Neural-network predictions for materials that may not exist (not simulated directly):

When rhombohedral FrCsGe4B2O6F4 in R32, No. 155 is calculated with ML-r2SCAN, the longitudinal e_max is 0.08 C/m².